Estimated by a model fitted to DFT

orthorhombic BaPd(010) on tetragonal ZrSiS(001) by ML-predicted r²SCAN+rVV10 → separation work 0.96 J/m^2
hexagonal Re(10-10) on orthorhombic InI(010) by ML-predicted r²SCAN+rVV10 (remark: this method failed a lab check: work of separation) → separation work 1.36 J/m^2
cubic InP(110) on orthorhombic Sc2S3(001) by ML-predicted r²SCAN+rVV10 → separation work 0.66 J/m^2
cubic LaH2(111) on tetragonal Th2N2Te(101) by ML-predicted r²SCAN+rVV10 (remark: this method failed a lab check: work of separation) → separation work 0.85 J/m^2
Pm-3m TmTl(100) on Ibam SiS2(110) by ML-predicted r²SCAN+rVV10 (remark: this method failed a lab check: work of separation) → separation work 2.03 J/m^2
cubic Pt(111) on rhombohedral Fe2O3(0001) by ML-predicted r²SCAN+rVV10 (remark: this method failed a lab check: work of separation) → separation work 1.9 J/m^2
tetragonal MnPt(101) on orthorhombic Hf3AlN(001) by ML-predicted r²SCAN+rVV10 → separation work 3.52 J/m^2
P4/mmm CuAu(101) on Fddd TiGe2(010) by ML-predicted r²SCAN+rVV10 → separation work 2.29 J/m^2